LuMg(100) with a SnS(100) overlayer
functional: ML-r²SCAN+rVV10
remark: this method failed a lab check
separation work: 2.70 J m-2

tetragonal Ir3P (I4/mcm), Ir_P + P_Ir antisite pair, charge: 0
functional: ML-r2SCAN
formation energy of a close antisite pair: 2.82 eV

crystalline Ni3Al on amorphous ZrO2
functional: ML-r2SCAN
remark: a learned potential made the glass
ideal work of separation with unrelaxed surfaces: 1.83 J m-2

KCl(110)/InNbO4(110) heterojunction
functional: ML-r²SCAN+rVV10 with HSE06 band edges
valence band offset (KCl relative to InNbO4): -0.13 eV

InAs0.4375P0.5625/InAs0.875P0.125 heterojunction, pseudomorphic on InP(001)
functional: ML-HSE06 with spin–orbit coupling
remark: this method failed a lab check
conduction band offset (InAs0.875P0.125 relative to InAs0.4375P0.5625): -0.21 eV

trigonal La9Mg3N2 (P-3m1)
functional: ML-r2SCAN
direction-averaged coefficient of linear thermal expansion (CLTE) at 300 K: 11.4 ×10⁻⁶ K⁻¹

Ca3MoO6 (P21/c)
functional: ML-DD-r²SCANH with spin-orbit coupling
predicted Eg: 4.66 eV

TaRh3/Si(100)
functional: ML-r²SCAN with HSE06 band edges
remark: this method failed a lab check
n-type Schottky barrier: 0.60 eV

tetragonal AgGa3P2Se2 (P-4m2), Ag_Ga + Ga_Ag antisite pair, charge: 0
functional: ML-r²SCAN+rVV10
formation energy of a close antisite pair: 1.09 eV

WIr/Si(111), with B segregation
functional: ML-r²SCAN with HSE06 band edges
remark: this method failed a lab check
n-type Schottky barrier: 0.70 eV

Be3Sc on top of amorphous Al2O3, with 4.5 interfacial O atoms per nm²
functional: ML-r2SCAN
remark: a learned potential made the glass; this method failed a lab check
gate electrode EWF: 3.40 eV

amorphous Sb24Ge11Si5Se60
functional: an ML model of a learned potential
mass per unit volume: 4.60 g cm⁻³

orthorhombic PtAg3Au4 (Immm)
functional: ML-r2SCAN
modulus of elasticity in shear: 33.6 GPa

trigonal Ca2MnF6 (P-3m1)
functional: ML-HSE06
predicted Eg: 6.02 eV

SbGa (P63mc), (11-20) surface
functional: ML-r2SCAN
ionization potential: 4.72 eV

(010) monoclinic LiHgRuNbO6 surface (Pc)
functional: ML-r2SCAN
ionization potential: 5.61 eV

(0001) rhombohedral Ge5As6 surface (R-3m)
functional: ML-RPBE
RPBE adsorption energy of H: 0.70 eV

SrHg(100)/InAs(110) Schottky contact
functional: ML-r²SCAN+rVV10 with HSE06 band edges
remark: this method failed a lab check
n-type Schottky barrier: -0.41 eV

MgSr7Te8 (Cm)
functional: ML-r²SCAN+rVV10
bulk modulus K: 34.1 GPa

monoclinic ScAu6In (C2/m), In_Au + Au_In antisite pair, charge: 0
functional: ML-r2SCAN
formation energy of a close antisite pair: 0.34 eV

orthorhombic Na3Sr2Ta3Cr2W3N16 (Pna21)
functional: ML-r2SCAN
electron effective mass: 2.8 m0

amorphous Ba0.7Al0.3O1.15/GaN
functional: ML-r²SCAN with hybrid band edges
remark: a learned potential made the glass; this method failed a lab check
conduction band offset (Ba0.7Al0.3O1.15 relative to GaN): 1.42 eV

tetragonal YRbS2 (P-421m)
functional: ML-r2SCAN
high-frequency dielectric constant ε∞: 4.52

melt-quenched amorphous La2O3–HfO2–ZrO2 (53.8 mol% La2O3, 27.7 mol% HfO2, 18.5 mol% ZrO2)
functional: ML-r2SCAN
remark: a learned potential made the glass
static dielectric constant: 25.1